{"compound": "monoclinic Li5V4N8 (100) surface", "space_group": "P2, #3", "method": "ML-r2SCAN meta-GGA", "E_ads of H2O (r2SCAN) [eV]": -0.83}
{"compound": "nickel (211) surface", "method": "ML-RPBE", "DFT-RPBE CO adsorption energy [eV]": -1.53}
{"compound": "rhombohedral B(10-11) contacted by antiperovskite Ti3InN(111), fit 2", "method": "ML-r²SCAN+rVV10 with HSE06 band edges", "remark": "this method failed a lab check", "electron injection barrier [eV]": 1.27}
{"compound": "trigonal TlGaS3", "space_group": "P32, #145", "method": "ML-r2SCAN meta-GGA", "low-frequency dielectric constant": 17.1}
{"compound": "monoclinic Rb4CuAgAs2 (100) surface", "space_group": "C2/m, #12", "method": "ML-r²SCAN+rVV10", "surface energy σ [J/m2]": 0.33}
{"compound": "monolayer SnS2 on RuAl(110)", "method": "ML-r²SCAN+rVV10", "ideal work of separation (unrelaxed) [J/m2]": 5.86}
{"compound": "orthorhombic Ta15Ru3Pt4Rh8", "space_group": "Fmm2, #42", "method": "ML-r2SCAN meta-GGA", "bulk modulus B [GPa]": 262}
{"compound": "In0.5Ga0.5P/MgS0.875Te0.125 on GaAs(001)", "method": "ML-HSE06 + SOC", "remark": "this method failed a lab check", "VBO (In0.5Ga0.5P relative to MgS0.875Te0.125) [eV]": 1.03}
{"compound": "cubic zirconium trialuminide (111) surface", "space_group": "Pm-3m, #221", "method": "ML-r2SCAN meta-GGA", "work function [eV]": 4.38}
{"compound": "SrCd2AsP", "space_group": "P3m1", "method": "ML-r²SCAN+rVV10", "effective mass of electrons [m_0]": 0.102}
{"compound": "amorphous Hf56B29Al15", "method": "ML-r2SCAN meta-GGA", "remark": "a learned potential made the glass", "density [g/cm³]": 11.11}
{"compound": "orthorhombic Hg3Ti2O7", "space_group": "Cmc21, #36", "method": "ML-r²SCAN+rVV10", "predicted energy gap [eV]": 1.34}
{"compound": "triclinic C12H8CuN5S2 (01-2) surface", "space_group": "P-1, #2", "method": "ML-r²SCAN+rVV10", "valence band maximum below the vacuum level [eV]": 4.92}
{"compound": "rhombohedral ordered Mg0.8Zn1.2TeO5", "space_group": "R3m, #160", "method": "ML-r2SCAN meta-GGA", "low-frequency dielectric constant": 11.2}
{"compound": "orthorhombic Nb2BP", "space_group": "Cmcm, #63", "method": "ML-r2SCAN meta-GGA", "room-temperature resistivity [uOhm cm]": 21.7}
{"compound": "rhombohedral Cu3TaSeS3", "space_group": "R3m, #160", "system": "substitutional nitrogen on the sulfur site, under the most favorable growth conditions for the defect", "method": "ML-r²SCAN with HSE06 band edges", "remark": "further charges may be stable", "defect formation energy E^f for a mid-gap Fermi level [eV]": 2.21}
{"compound": "tetragonal Sr8Co8O23", "space_group": "I4/mmm, #139", "method": "ML-r2SCAN meta-GGA", "bulk modulus B [GPa]": 146}
{"compound": "β-Lu1.5Al0.5O3/β-Al0.25In0.5Ga1.25O3 heterostructure, pseudomorphic on β-Ga2O3(010)", "method": "an ML model of a dielectric-dependent hybrid + SOC", "remark": "this method failed a lab check", "VBO (β-Al0.5Lu1.5O3 relative to β-Al0.25In0.5Ga1.25O3) [eV]": 0.47}
{"compound": "Ca3Mg2In", "space_group": "R-3", "method": "ML-r2SCAN meta-GGA", "predicted energy gap [eV]": 0.00}
{"compound": "tetragonal AgCuInGaTe4", "space_group": "I-4, #82", "system": "substitutional magnesium on the gallium site", "method": "ML-DD-RSH-CAM", "remark": "further charges may be stable", "(−/0) defect level above the top of the valence band [eV]": 0.02}
{"compound": "a-Nb0.9Hf0.1O2.45 gate dielectric on GaAs", "method": "ML-r²SCAN with hybrid band edges", "remark": "a learned potential made the glass; this method failed a lab check", "conduction band offset (CBO, barrier for electrons) [eV]": 0.59}
{"compound": "a-TiO2-ZrO2-HfO2 (31 mol% ZrO2 and 31 mol% HfO2, balance TiO2)", "method": "ML-r2SCAN meta-GGA", "remark": "a learned potential made the glass", "static dielectric constant": 23.9}
{"compound": "interface between NiBi2 and 4H-SiC(0001)", "method": "ML-r2SCAN meta-GGA", "interface energy [J/m2]": 1.15}
{"compound": "tetragonal zinc gallium sulfide (100) surface", "space_group": "I-4, #82", "method": "ML-r2SCAN meta-GGA", "valence band maximum below the vacuum level [eV]": 6.51}
{"compound": "Ge/In0.125Ga0.875As on Si0.75Ge0.25(001)", "method": "ML-HSE06 + SOC", "remark": "this method failed a lab check", "VBO (Ge relative to In0.125Ga0.875As) [eV]": 0.52}
{"compound": "tetragonal ordered NaMg2In0.8Ga0.2S4 (310) surface", "space_group": "I-4, #82", "method": "ML-r²SCAN+rVV10", "surface energy σ [J/m2]": 0.75}
{"compound": "Pt6AlSn", "space_group": "P4/mmm", "system": "(001) surface", "method": "ML-r2SCAN meta-GGA", "surface energy σ [J/m2]": 1.76}
{"compound": "KTlSeS4", "space_group": "Pna21", "method": "ML-r2SCAN meta-GGA", "effective mass of electrons [m_0]": 0.87}
{"compound": "CrP2 on diamond(001)", "method": "ML-r2SCAN meta-GGA", "interface energy [J/m2]": 4.12}
{"compound": "Al72C28 metallic glass (ρ = 2.515 g/cm³)", "method": "ML-r2SCAN meta-GGA", "remark": "a learned potential made the glass", "static dielectric constant": 16.4}
{"compound": "HfW2 on AlAs(110)", "method": "ML-r²SCAN with HSE06 band edges", "remark": "this method failed a lab check", "electron injection barrier [eV]": 0.63}
{"compound": "AuPb3 on AlSb(001)", "method": "ML-r²SCAN with HSE06 band edges", "remark": "this method failed a lab check", "electron injection barrier [eV]": 1.09}